Estimates, from a fitted model

Columns: ML-estimated thermal conductivity [W/mK]; ML-estimated enthalpy of formation [eV per atom]; ML-estimated Vickers hardness [GPa]; ML-estimated volume per atom [Å³]
CsPb2I5 is 0.31 -0.9 0.39 42.8
Ge0.76Sn0.24 is 8 0.02 5.0 25.1
CeSbS2O is 0.9 -1.9 2.6 21.3
AgLuTe2 is 1.0 -1.0 1.4 28.7
Li3GeS4 is 4.6 -1.1 2.2 19.95
Co8Sn3Ge is 12 -0.05 6.4 13.11
Sn2Al2S5 is 1.2 -0.9 1.5 23.3
Mg19Sc5P12 is 12 -0.8 4.4 19.37
Lu3Co5O12 is 6.3 -2.3 15 10.45
Yb3Sc5O12 is 5.2 -3.9 12 12.29
Hg3Tb (R-3) is 19 -0.46 1.6 22.8
GePbS2 is 0.8 -0.47 1.0 23.4
Mg3La6S14 is 1.8 -2.2 3.2 23.0
SnAl2SrS6 is 1.0 -1.3 3.5 23.3
Sn0.95Zr0.05O2 (P42/mnm, #136) is 60 -2.1 12 11.88
Ba0.92Sr0.08ZnSO is 1.7 -2.1 3.6 19.38
Bi4Ni4Se3 (I-42m) is 14 -0.25 3.3 20.1
NaGa2AgSe4 is 0.9 -0.75 1.9 25.2
Al2Sm2K2O7 is 2.1 -3.3 7.6 14.37
Sb1.8Bi0.2208As0.0192Se2.96 is 0.67 -0.25 0.8 27.2
Ru2Y2K4C4O15 is 1.8 -2.1 4.1 13.70
Ag4Cd3Li6Ge3Se14 is 0.70 -0.68 1.9 24.0
NaGe2As3 is 2.9 -0.20 3.1 24.6
Sn2Os is 19 -0.01 3.8 20.1